ML-DFT-r2SCAN gives Rb2PuO3 (space group C2/m) a spacing of the two lowest conduction bands in the spin channel of the CBM of 0.04 eV.

ML-r²SCAN+rVV10 gives LaTa3W2MoS12 (space group P-1, triclinic) a spacing of the two lowest conduction bands in the spin channel of the CBM of 0.06 eV.

ML-r²SCAN+rVV10 predicts that CsGdTeS (space group P63mc, hexagonal) has a spacing of the two lowest conduction bands in the spin channel of the CBM of 0.02 eV.

ML-r²SCAN+U predicts that NaNiP3O9 (space group R3, rhombohedral) has a spacing of the two lowest conduction bands in the spin channel of the CBM of 0.01 eV.

ML-r²SCAN+rVV10 predicts that Tl2CeScSe4 (space group P2/m, monoclinic) has a spacing of the two lowest conduction bands in the spin channel of the CBM of 0.04 eV.

ML-r²SCAN+U gives Fe3Co2O3F8 (space group P42/mmc) a spacing of the two lowest conduction bands in the spin channel of the CBM of 0.02 eV.

ML-r²SCAN+U gives Cu4Al3VO8 (space group P2/m, monoclinic) a spacing of the two lowest conduction bands in the spin channel of the CBM of 0.50 eV.

ML-r²SCAN+U+rVV10 gives chromium sulfide chloride (space group Pmmn, orthorhombic) a spacing of the two lowest conduction bands in the spin channel of the CBM of 0.04 eV.